Estimates, from a fitted model

# ML-estimated static dielectric constant; ML-estimated heat of formation [eV/atom]; ML-estimated rigidity [GPa]
Sr3PrCoGe3O12 is 11.3, -2.61, 37.9
BaMn(SiO3)2 is 8.9, -3.05, 41.4
Rb3DySi2O7 is 8.4, -2.99, 34.9
Tb3Ti2ClO8 is 22.7, -3.56, 61
CeTaMnO6 is 29.6, -3.03, 69
Ce2MgAs2O10 is 11.1, -2.63, 44.4
Ba2Ho0.08Tb0.92NbCe0.018O6.04 is 41.3, -3.41, 77
Mg5H4C3O13 is 6.8, -2.17, 46.0
barium zirconium selenide is 57, -1.89, 27.0
strontium gallium germanate is 10.3, -2.47, 51
Ba2TbNbTi0.0106Ce0.0074O6.04 is 41.8, -3.41, 77
DyNbTiO6 [Pnma, no. 62] is 30.2, -3.36, 72
Pb0.9Co0.1GeTeO6 is 18.7, -1.47, 49.7
Ba4PrB3Se10 is 12.1, -1.46, 15.9
BeGaSiHO5 is 7.0, -2.56, 78
In2MnFeO6 is 16.7, -1.88, 69
Ba4OF6 is 9.8, -3.93, 26.0
La0.4Er0.6VO4 is 11.8, -3.17, 45.1
BeInSiS4(SH) is 8.3, -0.79, 21.6
HoMnAsO [P4/nmm, no. 129] is 18.7, -2.08, 40.4
Ni2GeH2O5 is 8.8, -1.44, 55
Gd2MnZn2O7 is 17.2, -2.70, 67
RuF2O is 15.7, -1.57, 33.6
Li10Pr3Ta5Ge3O28 is 19.0, -2.84, 62